formula; symmetry; system; functional; remark; charge-state transition level (0/−1) referenced to the VBM [eV]
Sc2(CN2)3; R-3c; Mn on Sc's site; ML-r2SCAN with HSE06 band edges; further charges may be stable; 2.17
BaTiTeO₆; P312, trigonal; Ti antisite on the Te site; ML-HSE06; further charges may be stable; 1.32
Cu₂SrGeSe₂S₂; Fmm2, orthorhombic; Cu vacancy defect; ML-r2SCAN with HSE06 band edges; further charges may be stable; 0.06
CuAlO₂ (cuprous aluminate); R3̄m, rhombohedral; H interstitial; ML-r2SCAN with HSE06 band edges; further charges may be stable; 2.51
CsSnSe3; P-1; N on Se's site; ML-r2SCAN+rVV10 with HSE06 band edges; further charges may be stable; 1.49
Mg₂P₂Se₆; R3̄, rhombohedral; I substituting for Se; ML-DD-RSH-CAM; further charges may be stable; 2.16
La₂Hf₂O₇ (lanthanum hafnate); Fd3̄m, cubic; Ca substituting for La; ML-r2SCAN with HSE06 band edges; further charges may be stable; 0.81
Li6Ho(CO3)3; P21/c; O vacancy; ML-r2SCAN with HSE06 band edges; "further charges may be stable; 4f levels left out"; 4.47